Estimated by a model fitted to DFT

## cubic Ta3Al2C(110)/trigonal CaZn2As2(0001)
ML-r²SCAN+rVV10 results
remark: this method failed a lab check: work of separation
ideal work of separation: 2.27 J/m^2

## tetragonal ZnF2(101)/spinel Co3O4(111)
ML-r²SCAN+rVV10 results
ideal work of separation: 1.12 J/m^2